Estimates from a network trained on simulations (not simulated directly):

We ran ML-r²SCAN on NbIr3/boron arsenide (001) and found that its energy per unit interface area is 1.54 J m⁻². We ran ML-r²SCAN on PdZn/aluminum nitride (000-1) and found that its energy per unit interface area is 2.12 J m⁻². We ran ML-r²SCAN on WIr/gallium nitride (000-1) and found that its energy per unit interface area is 2.19 J m⁻². When MoP on InP(110) is calculated with ML-r²SCAN, the energy per unit interface area is 1.36 J m⁻². We ran ML-r²SCAN on Er on β-Ga2O3(100) and found that its energy per unit interface area is -6.94 J m⁻². We ran ML-r²SCAN on Lu5Si3/silicon(100), with Zr segregation and found that its energy per unit interface area is 0.65 J m⁻². We ran ML-r²SCAN on Hf5Si3/silicon(100), with P segregation and found that its energy per unit interface area is 0.80 J m⁻². When lanthanum dicarbide/4H-SiC(0001) is calculated with ML-r²SCAN, the energy per unit interface area is 1.75 J m⁻². We ran ML-r²SCAN on titanium disilicide/zinc oxide (10-10) and found that its energy per unit interface area is -0.30 J m⁻². When thallium/germanium(111) is calculated with ML-r²SCAN, the energy per unit interface area is 0.56 J m⁻². We ran ML-r²SCAN on ScNiGa2 on Ga2AsP(001) and found that its energy per unit interface area is 0.49 J m⁻². We ran ML-r²SCAN on Sr on O-terminated diamond(111) and found that its energy per unit interface area is -4.25 J m⁻². We ran ML-r²SCAN on Zr5Si3 on AlN(10-10) and found that its energy per unit interface area is 2.06 J m⁻². When YPt2/gallium phosphide (110) is calculated with ML-r²SCAN, the energy per unit interface area is 0.46 J m⁻². When ditungsten boride/InAlP2(110) is calculated with ML-r²SCAN, the energy per unit interface area is 1.88 J m⁻². We ran ML-r²SCAN on Pd3P/Cd2SeTe(001) and found that its energy per unit interface area is 0.67 J m⁻². We ran ML-r²SCAN on HfOs/zinc sulfide (110) and found that its energy per unit interface area is 0.69 J m⁻². When Pt3Si/4H-SiC(0001) is calculated with ML-r²SCAN, the energy per unit interface area is 0.50 J m⁻². We ran ML-r²SCAN on YIn/Cd2SeTe(110) and found that its energy per unit interface area is -1.20 J m⁻². When MgAu on α-Ga2O3(0001) is calculated with ML-r²SCAN, the energy per unit interface area is -1.94 J m⁻². We ran ML-r²SCAN on indium/cadmium telluride (001) and found that its energy per unit interface area is 0.08 J m⁻². When ScIr2/Ga2AsSb(001) is calculated with ML-r²SCAN, the energy per unit interface area is 0.42 J m⁻². When vanadium dihydride/silicon(100), with Hf segregation is calculated with ML-r²SCAN, the energy per unit interface area is 0.84 J m⁻². When Ni2In3/InAlP2(001) is calculated with ML-r²SCAN, the energy per unit interface area is 0.84 J m⁻².